# Surrogate-model predictions for real and hypothetical materials (not simulated directly)

ML-r2SCAN+rVV10 predicts that Pn-3m Cu2O(111) on Pmc21 InGaN2(100) [wurtzite (11-20)] (remark: this method failed a lab check) has a work of separation of 2.02 J/m².
ML-r2SCAN+rVV10 gives R3m InGaZnO4(11-20) on P-421c Pd4Se(001) (remark: this method failed a lab check) a work of separation of 1.75 J/m².
ML-r2SCAN+rVV10 gives hexagonal Ru(10-10) on a cubic SrF2(111) substrate (remark: this method failed a lab check) a work of separation of 0.71 J/m².
ML-r2SCAN+rVV10 predicts that tetragonal Nb21S8(110) on a hexagonal Hf(10-11) substrate (remark: this method failed a lab check) has a work of separation of 4.04 J/m².
ML-r2SCAN+rVV10 gives cubic BaF2(110) on a mullite-type Bi2Al4O9(001) substrate (remark: this method failed a lab check) a work of separation of 0.45 J/m².
ML-r2SCAN+rVV10 predicts that cubic CsF(110) on a SiC(100) (F-43m) substrate (remark: this method failed a lab check) has a work of separation of 0.97 J/m².
ML-r2SCAN+rVV10 predicts that trigonal Nd2O2S(0001) on a hexagonal WS2(0001) substrate (remark: this method failed a lab check) has a work of separation of 0.38 J/m².
ML-r2SCAN+rVV10 predicts that cubic KMgF3(110) on a t-HfO2(001) substrate, coincidence cell 2 (remark: this method failed a lab check) has a work of separation of 1.37 J/m².
ML-r2SCAN+rVV10 gives face-centered cubic Al(100) on a cubic CsPbBr3(100) substrate (remark: this method failed a lab check) a work of separation of 0.44 J/m².
ML-r2SCAN+rVV10 predicts that cubic CaS(100) on a trigonal SrMg2As2(0001) substrate (remark: this method failed a lab check) has a work of separation of 0.80 J/m².
ML-r2SCAN+rVV10 gives cubic GaP(110) on a sillenite-type Bi12SiO20(110) substrate (remark: this method failed a lab check) a work of separation of 0.68 J/m².
ML-r2SCAN+rVV10 predicts that P4/mmm TiAl(101) on R3m ZrCl2(0001) (remark: this method failed a lab check) has a work of separation of 0.32 J/m².
ML-r2SCAN+rVV10 gives cubic Li2S(111) on a hexagonal ZnS(10-10) [4H polytype] substrate (remark: this method failed a lab check) a work of separation of 0.53 J/m².
ML-r2SCAN+rVV10 gives trigonal GeO2(10-11) on an orthorhombic CdP2(100) substrate (remark: this method failed a lab check) a work of separation of 1.14 J/m².
ML-r2SCAN+rVV10 gives Fm-3m Al(110) on R-3m PdCoO2(0001) (remark: this method failed a lab check) a work of separation of 5.73 J/m².
ML-r2SCAN+rVV10 gives β-Ta2N(10-10) on a tetragonal CuGaS2(101) substrate (remark: this method failed a lab check) a work of separation of 2.35 J/m².